Surrogate-model predictions

{"formula": "m-hafnium dioxide", "case": "Lu–O defect pair (Lu_Hf–O_i)", "xc": "ML-predicted HSE06", "remark": "shallow levels aren't counted", "charge-state transition level (-1/0) referenced to the VBM [eV]": 1.22}
{"formula": "α-aluminium oxide", "case": "Lu dopant on an Al site neighboring an interstitial vanadium atom", "xc": "ML-predicted HSE06", "remark": "shallow levels aren't counted", "charge-state transition level (-1/0) referenced to the VBM [eV]": 7.14}
{"formula": "monoclinic zirconium oxide", "case": "Sc–Mn defect pair (Sc_Zr–Mn_i)", "xc": "ML-HSE06", "remark": "shallow levels aren't counted", "charge-state transition level (+1/+2) referenced to the VBM [eV]": 2.19}
{"formula": "4H-carborundum", "sg": "P63mc, hexagonal", "case": "Cl–F defect pair (ClC–FC)", "xc": "ML-predicted HSE06", "remark": "shallow levels aren't counted", "charge-state transition level (+2/+3) referenced to the VBM [eV]": 1.5}